Estimated by a model fitted to DFT

Formula; Space group; Case; Method; Result
BN; -; K on interstitial sites [+1], zinc-blende; ML-r2SCAN; migration barrier 1.81 eV
MoS2; P63/mmc; Br migration by the interstitial mechanism, bulk 2H, charge +3; ML-predicted HSE06; migration barrier 1.11 eV
Sc2O3; -; Na_Sc with a neighbouring V_Sc with charge -5, bixbyite; ML-r2SCAN; hopping barrier for long-range diffusion 2.35 eV
ZrO2; P21/c; -4 state of vacancy-assisted C on Zr sites (with V_Zr), monoclinic; surrogate r2SCAN; migration barrier 3.67 eV
Al2O3; C2/m; migration of interstitial Cr, θ-phase, charge +2; surrogate r2SCAN; migration barrier 0.79 eV
garnet Y3Al5O12; -; La interstitial [+3]; ML-r2SCAN; rate-limiting migration barrier 1.6 eV
HfO2; -; interstitially diffusing In in charge state +3, polar orthorhombic; ML-estimated r2SCAN; kinetic barrier to long-range diffusion 2.14 eV
InGaAs2; -; Pt_i in charge state 0, ordered zinc-blende; ML-predicted r2SCAN; migration barrier 0.52 eV
3C-SiC; F4̄3m; vanadium hopping between interstitial positions, 3+ charge state; ML-HSE06; migration barrier 3 eV
Ge; -; -1 state of interstitially diffusing P, diamond-cubic; surrogate HSE06; activation energy for migration 0.69 eV
TiO2; P42/mnm; Cr interstitial in the +1 charge state, rutile; surrogate HSE06; hopping barrier for long-range diffusion 1.07 eV
ZnS; F-43m; Sn_Zn–V_Zn complex in charge state 0, zinc-blende; surrogate r2SCAN; migration barrier 1.65 eV
ZnTe; F-43m; 0 state of interstitially diffusing Cu, zinc-blende; surrogate HSE06; long-range migration barrier 0.28 eV
Ga2O3; -; substitutional As on the O sublattice diffusing with a O vacancy [-1], β-phase; ML-estimated r2SCAN; migration enthalpy 3.68 eV
Y2O3; Ia-3; gallium hopping via vacancies, bixbyite, on O's site, paired with a vacancy of O, charge +1; ML-predicted r2SCAN; migration energy 2.47 eV
ZrN; Fm-3m; In migration by the vacancy mechanism, rock-salt, on Zr's site, paired with a vacancy of Zr; estimated r2SCAN; diffusion barrier 3.95 eV
Si3N4; P63/m; migration of interstitial rhenium, β-phase, charge +1; ML-predicted r2SCAN; migration barrier 0.9 eV
CaF2; Fm-3m; migration of interstitial Ni, fluorite-type, charge +1; surrogate HSE06; rate-limiting migration barrier 1.64 eV
zinc-blende GaAs; -; interstitial Pd atom carrying total charge 0; surrogate r2SCAN; migration energy 0.32 eV
zinc-blende BAs; -; Ta_int [+1]; ML-predicted r2SCAN; energy barrier for diffusion (excluding formation) 1.96 eV
zinc-blende GaP; -; interstitially diffusing Mn [+2]; estimated HSE06; kinetic barrier to long-range diffusion 0.9 eV
GaN; -; vacancy-assisted Li on Ga sites (with V_Ga) in charge state -5, wurtzite; ML-estimated r2SCAN; migration barrier 1.83 eV
SnO2; -; interstitially diffusing Br [-1], rutile; ML-r2SCAN; energy barrier for diffusion (excluding formation) 0.3 eV
GeO2; -; Mo_i^+1, rutile; ML-r2SCAN; diffusion barrier 1.48 eV